Machine-learned estimates follow: all values approximate what the named method would give, and none is a calculation or measurement. Some random noise has been added.

The ML-estimated r2SCAN number for the energy of segregation (dopant at the optimal interface site minus dopant in the semiconductor) of the Fe_i defect at the Ge(110) face beneath a layer of PdH (remark: an idealized interface) is -2.0 eV.
The minimum segregation energy (interface minus semiconductor interior, at the most favourable site) obtained with ML-estimated r2SCAN for substitutional N located at the Ge(001)/amorphous Ga2O3 boundary (remark: an idealized interface; a learned potential made the glass) is about -1.6 eV.
We consider one N atom in place of a host Ge atom at the interface between amorphous Ti0.8Zr0.2O2 and Ge(001) (remark: an idealized interface; a learned potential made the glass), for which the ML-estimated r2SCAN segregation energy per atom (most stable interface position minus a position inside the semiconductor) is -1.46 eV.
For the segregation energy (dopant energy at the best interface site minus that inside the semiconductor) for a single Pt interstitial at the interface that Si(111) forms with CoSi2 (fluorite type) (remark: an idealized interface), the ML-estimated r2SCAN value is -1.4 eV.
Density functional theory with ML-estimated r2SCAN puts the dopant segregation energy (positive if the dopant prefers the semiconductor interior to every interface site) for the Se-on-Si substitution at the junction of AuZn (relaxed from COD 1510322) and Si(110) (remark: an idealized interface) at -2.1 eV.
